Machine-learning estimates, not calculations

{"formula": "monoclinic HfO2", "case": "Y substituting for Hf as a nearest neighbour of one Na atom in place of a host Hf atom", "xc": "estimated HSE06", "remark": "shallow levels aren't counted", "CBM-referenced depth of ε(0/-1) [eV]": 4.8}